# ML estimates for materials that may not exist (not simulated directly)

Cr4Ti5GeO18 (space group P1) | ML-HSEsol | ε∞ 5.29
Tm6UO12 (space group R-3), Au_i defect, Δμ at the growth limit of lowest defect ΔHf | ML-r2SCAN with HSE06 band edges (remark: further charges may be stable) | formation energy ΔEf with the Fermi level at the center of the bandgap 3.48 eV
Sr5PdP (001) (space group P2_1/m) | ML-r2SCAN+rVV10 | E_vac − EF 2.65 eV
Fr4Al3Si3O12Cl (space group P-43n) | ML-r2SCAN meta-GGA | conduction-band effective mass 0.40 m0